README: all listed values are machine-learned estimates of what the stated method would give and should not be cited as calculations or measurements. Some random noise has been added.

The estimated HSE06 number for the binding energy E_b for neutral pair from neutral constituents (positive if bound) of Fe incorporated on the Ge sublattice next to Sr incorporated on the Si sublattice in zincblende Si0.5Ge0.5 (F-43m, No. 216, ordered mixed crystal) is 1.97 eV.
Going by estimated HSE06, the total association energy (energy released when the vacancy and all dopants come together, all species neutral) for a single BeSb2V defect in diamond cubic Si (Fd-3m, no. 227) should be 5.05 eV.
Estimated HSE06 puts the attachment energy (one extra neutral interstitial joining a neutral cluster, positive if bound) for the Ti interstitial held at a cluster of four In substituted next to a vacancy in diamond cubic elemental silicon at about 0.9 eV.
The estimated HSE06 functional places the binding energy (positive if they attract) (between neutral defects) for interstitial C next to interstitial Zr in 2H-WSe2 (P63/mmc) at about 2.25 eV.
Estimated r²SCAN+rVV10 puts the relaxed separation energy per unit area for the Nb(110)/HfO$_2$(210) (polar orthorhombic hafnia type) junction incorporating 12.3 Cl atoms per square nanometre (remark: this method failed a lab check: a work of adhesion's change between two substrates) at 0.8 J/m^2.
Note that the estimated r²SCAN best-site segregation energy for the In_Ge substitutional defect at the boundary between Ge(111) and a film of PtGe$_2$ (remark: an idealized interface) is -0.7 eV.
The estimated r²SCAN functional places the work of adhesion (energy per area to part the interface into relaxed surfaces, leaving the impurity where the energy is lower) for In(101) bonded to TaN-terminated ε-Fe2N-structured Ta$_2$N(11-21) with 8.8 atoms/nm² of Si in between (remark: not checked against measurements) at 0.9 J/m^2.
Estimated HSE06 total binding energy (fully separated minus clustered, neutral charge states throughout) for a vacant site bordered by one Al and one Ge in substitutional positions in Si (elemental silicon): about 2.1 eV.
The estimated HSE06 functional places the association energy (neutral defects, energy cost of separating the pair) for the Zr_Si–Fe_i complex in diamond cubic silicon at 1.2 eV.
Estimated HSE06 binding energy for neutral pair from neutral constituents (energy cost of separating the pair) for Ru on Si's site next to Y on Ge's site in zinc-blende SiGe (F-43m, an ordered alloy): 2.2 eV.
The entry for interstitial Fe at the buried interface of NbNi$_3$-covered Si(111) (remark: an idealized interface) records the estimated r²SCAN best-site segregation energy as -1.64 eV.
Based on estimated r²SCAN+rVV10, the relaxed work of separation for the V(110)/TiO$_2$(100) (rutile type) boundary decorated with O at a coverage of 1/4 ML (remark: this method failed a lab check: a work of adhesion's change between two substrates) is estimated at about 2.7 J/m^2.
Density functional theory with estimated HSE06 puts the binding energy Eb (energy released on pairing) for neutral defects for a N–Ti defect pair (N_{Ge}–Ti_{Ge}) in diamond-cubic germanium (Fd-3m, No. 227) at 2.17 eV.
Q: What is the estimated r²SCAN relaxed work of adhesion for rutile-structured SnO$_2$(101) covered first with 13.5 atoms/nm² of H and then with Cu(111) (remark: not checked against measurements)? A: about 0.9 J/m^2.
Using estimated HSE06, we find that the pairing energy (neutral pair from neutral constituents, positive if bound) for the Ag_i-Si_O associate in cubic In2O3 is 1.52 eV.
In the case of a single As atom replacing Si where IrGe meets Si(111) (remark: an idealized interface), the minimum segregation energy (interface minus semiconductor interior, at the most favourable site) from estimated r²SCAN is 0.0 eV.
